According to ML-HSE06, Y₂GeO (I4̄2d, tetragonal) has an estimated band gap of 0.12 eV.
According to ML-r2SCAN+rVV10 with HSE06 band edges, the ZrMo₂(110) [Fd3̄m]/SrS(100) [Fm3̄m] contact, fit 2 (remark: this method failed a lab check) has an electron barrier of 0.38 eV.
At the ML-r2SCAN level, VZn4O10 (P1) shows a static dielectric constant of 9.6.
At the ML-r2SCAN level, melt-quenched amorphous Y-doped SiO₂ (7 cation % Y) (remark: a learned potential made the glass) shows an estimated gap with tail states of 5.12 eV.
According to ML-HSE06, C₆H₄F₂CuO₂ (P2₁/c, monoclinic) has an estimated band gap of 3.82 eV.
At the ML-r2SCAN level, the (101̄2) Nd₅C₃N surface (P6₃/mcm, hexagonal) shows a surface energy of 0.95 J/m2.
According to ML-r2SCAN, MgBi₂O₄ (C2/m, monoclinic) has a shear modulus of 30.1 GPa.
At the ML-r2SCAN+rVV10 with HSE06 band edges level, the SrZn₂P₂(0001) [P3̄m1]/K₂Pt(111) [Fm3̄m] interface shows a valence offset (film less substrate) of 0.74 eV.
At the ML model of the study of adsorption in HSE06+D4 (starting from r2SCAN's structures) level, the (310) Ti₅CrAs₂ surface (I4/mcm, tetragonal) shows an adsorption energy of CO by HSE06+D4 of -3.47 eV.
According to ML-r2SCAN, the (102̄) LaPtPO surface (P2₁/m, monoclinic) has a work function of 3.67 eV.
At the ML-HSE06 on a learned potential's paths level, O migration by the vacancy mechanism in BiYO3 (C2/c) (charge: -2, path: the easiest) shows a migration barrier of 0.56 eV.
According to an ML model of the study of adsorption in HSE06 (starting from r2SCAN+rVV10's structures), the (112̄0) ZnHfAs₂ surface (P3m1, trigonal) has an adsorption energy of S by HSE06 of -0.89 eV.
According to ML-r2SCAN, Cu3Hf on amorphous ZrO2 (remark: a learned potential made the glass; this method failed a lab check) has an effective work function of 3.87 eV.
At the ML-r2SCAN level, the (011) Ti₃RhNb surface (Cmcm, orthorhombic) shows a work function of 3.69 eV.
At the ML-r2SCAN level, largely disordered Al on amorphous ZrO2 (remark: a learned potential made the glass) shows a unrelaxed work of separation of 2.26 J/m².
At the ML-r2SCAN with HSE06's shift level, melt-quenched amorphous Al₂₉.₈Si₁₂.₈O₃₂.₂N₂₅.₃ (remark: a learned potential made the glass; this method failed a lab check) shows an estimated Tauc gap of 4.82 eV.
According to ML-r2SCAN, melt-quenched amorphous Mg/P-doped HfO₂ (11 cation % Mg and 8 cation % P) (remark: a learned potential made the glass) has a static dielectric constant of 16.8.
According to ML-HSE06, Ni2HfZrO6 (R3) has a static dielectric constant of 16.3.
At the ML-r2SCAN with hybrid band edges level, a film of a-Ba₀.₇Ho₀.₃O₁.₁₅ on 4H-SiC (remark: a learned potential made the glass; this method failed a lab check; 4f levels left out) shows an electron barrier of -0.38 eV.
According to ML-DD-r2SCANH with spin-orbit coupling, ScSbO₄ (P2₁/c, monoclinic) has an estimated band gap of 5.23 eV.
At the ML-r2SCAN+rVV10 with HSE06 band edges level, the InGaSb₂(100) [P4̄m2] [zincblende (110)]/CrSi₂(101̄0) [P6₂22] interface shows a valence offset (film less substrate) of 0.10 eV.
At the ML-r2SCAN level, Sr₂PtSn (P2₁/m, monoclinic) shows a formation energy of -0.81 eV/atom.
At the ML-r2SCAN level, the (010) TiMo surface (Cmmm, orthorhombic) shows an adsorption energy of H by r2SCAN of -1.09 eV.
At the ML-r2SCAN level, double perovskite Ca₂LaTaO₆ shows a mean lattice thermal conductivity with one isotope of each element at 300 K by the Boltzmann equation in r2SCAN of 1.87 W/(m K).